We used a machine-learned model to estimate what the named method would give for every value below; these are not calculations or measurements. Some random noise has been added.

The ML-estimated r²SCAN+rVV10 value of the interfacial work of separation (both surfaces relaxed, impurity retained by the one that binds it more strongly) for the interface between TiN(001) and caesium chloride-structured RuSi(110) containing a sheet density of 7.4e14 nitrogen atoms per cm² (remark: this method has passed no lab check, and failed one on pairs that react) is about 2.0 J/m².
The predicted interfacial work of separation (both surfaces relaxed, impurity retained by the one that binds it more strongly) for an overlayer of Mo(110) on rock salt-structured LiF(001) with a sheet density of 7.9e14 nitrogen atoms per cm² at the buried interface (remark: this method failed a lab check: a work of adhesion's change between two substrates), using ML-estimated r²SCAN+rVV10, is 0.4 J/m².
The entry for the Cu(001)/rock salt-structured TiC(110) interface with nitrogen at 8.8 atoms per nm² (remark: not checked against measurements) records the ML-estimated DFT-r2SCAN impurity-modified work of separation as 1.4 J/m².
The ML-estimated DFT-r2SCAN interfacial work of separation (both surfaces relaxed, impurity retained by the one that binds it more strongly) for the interface between Ag(111) and rutile-structured IrO2(100) containing carbon impurities at 9.9e14 cm⁻² (remark: not checked against measurements) is 0.0 J/m².
ML-estimated DFT-r2SCAN puts the relaxed work of separation (impurity left on the energetically preferred surface) for Sn(100) in contact with Al-terminated 211 MAX-structured V2AlC(0001) across an interface containing an amount of oxygen equivalent to 0.25 ML (remark: not checked against measurements) at 1.10 J/m².
The table lists the ML-estimated DFT-r2SCAN work of separation for the Rh(001)/A-type sesquioxide-structured La2O3(0001) interface with 8.4e14 atoms/cm² of carbon (remark: not checked against measurements) as about 1.2 J/m².
Q: What is the ML-estimated r²SCAN+rVV10 relaxed work of separation (impurity left on the energetically preferred surface) for the Os(0001)/Ga2O3(100) (β-gallia type) stack with a sheet density of 1.2e15 boron atoms per cm² between the layers (remark: this method failed a lab check: a work of adhesion's change between two substrates)? A: 1.96 J/m².
Question: For the Cu(001)/ζ-Fe2N-structured V2C(111) interface with fluorine impurities at 1.1e15 cm⁻² (remark: not checked against measurements), what is the work of separation in ML-estimated DFT-r2SCAN? Answer: 0.4 J/m².
For the relaxed separation energy per unit area of the Bi(0001)/Ta-terminated aluminium diboride-structured TaB2(0001) interface with chlorine at 2.14 monolayer coverage (remark: not checked against measurements), ML-estimated DFT-r2SCAN yields about 0.04 J/m².
The ML-estimated r²SCAN+rVV10 number for the relaxed separation work of ZrO2(111) (baddeleyite type) covered first with nitrogen at a dose of 2.0e14 cm^-2 and then with Cr(110) (remark: this method failed a lab check: a work of adhesion's change between two substrates) is about 1.4 J/m².
Result for Al2O3(100) (β-gallia type) covered first with 8.4e14 atoms/cm² of phosphorus and then with In(101) (remark: not checked against measurements), ML-estimated DFT-r2SCAN level, relaxed separation work: 0.1 J/m².
Checked the ML-estimated DFT-r2SCAN impurity-modified work of separation for the Pt(111)/ZrO2(001) (tetragonal zirconia type) interface after the addition of a sheet density of 3.9e14 carbon atoms per cm² (remark: not checked against measurements) and got 0.7 J/m².
Within the ML-estimated DFT-r2SCAN approximation, the work of adhesion (energy per area to part the interface into relaxed surfaces, leaving the impurity where the energy is lower) for the interface between Co(0001) and ZrO2(101) (tetragonal zirconia type) containing oxygen at a dose of 4.4e14 cm^-2 (remark: not checked against measurements) takes the value about 1.08 J/m².
What does ML-estimated r²SCAN+rVV10 give for the relaxed adhesion energy (work per area to split the interface, minimized over which surface keeps the impurity) of an overlayer of Ir(111) on B-type pentoxide-structured Ta2O5(111) with sulfur impurities at 4.0e14 cm⁻² at the buried interface (remark: this method failed a lab check: a work of adhesion's change between two substrates)? about 0.62 J/m².
The entry for a film of Al(001) on C49-structured HfSi2(111) with 6.6 boron atoms per square nanometre at the interface (remark: this method has passed no lab check, and failed one on pairs that react) records the ML-estimated r²SCAN+rVV10 relaxed adhesion energy (work per area to split the interface, minimized over which surface keeps the impurity) as 2.00 J/m².
When Nb(110)/matlockite-structured LaOCl(001) with 0.89 ML of chromium between film and substrate (remark: not checked against measurements) is treated with ML-estimated DFT-r2SCAN, the relaxed separation work is 0.71 J/m².
